# Estimates from a network trained on simulations for materials that may not exist (not calculations)

We ran ML-r2SCAN+rVV10 on ThN(100) (Fm-3m) on top of AgIn5Se8(001) (P-42m) (remark: this method failed a lab check) and found that its work of separation is 1.81 J m⁻². When trigonal WTiGe (P3_212, no. 153) is calculated with ML-r2SCAN+rVV10, the estimated energy gap is 0.00 eV. When monoclinic ordered Sr0.2Ca0.8Se (C2/m, no. 12) is calculated with ML-HSE06+D3, the estimated energy gap is 2.99 eV. We ran ML-DFT (r2SCAN) on the (310) facet of tetragonal Sc2CuSn2 (P4/mbm, no. 127) and found that its surface energy σ is 1.00 J m⁻². We ran ML-DFT (r2SCAN) on the (100) surface of AmN (Fm-3m) and found that its work function φ is 2.82 eV. We ran ML-DFT (r2SCAN) on amorphous Hf34Zr27Nb27Y12 oxide (remark: a learned potential made the glass) and found that its zero-frequency dielectric constant is 21.5. We ran ML-DFT (r2SCAN) on trigonal SiNiCrNb2 (P3m1, no. 156) and found that its ΔHf is -0.34 eV atom⁻¹. When amorphous La0.7Ca0.3O1.35 on 4H-SiC is calculated with ML-r2SCAN with hybrid band edges (remark: a learned potential made the glass; this method failed a lab check), the CBO (La0.7Ca0.3O1.35 relative to 4H-SiC) is -0.21 eV. When cubic Hf3Mg5Al2Ir8Pt2 (F-43m, no. 216) is calculated with ML-DFT (r2SCAN), the bulk elastic modulus is 196 GPa. When cubic Ac4FeAl3O12 (Im-3m, no. 229) is calculated with ML-hybrid DFT (HSE06), the estimated energy gap is 3.87 eV. When Hf2ZnGa3 (Cmmm) is calculated with ML-DFT (r2SCAN), the estimated energy gap is 0.00 eV. We ran ML-r2SCAN+rVV10 on Zn4SiAsP3 (Cc) and found that its hole mass is 0.43 mₑ.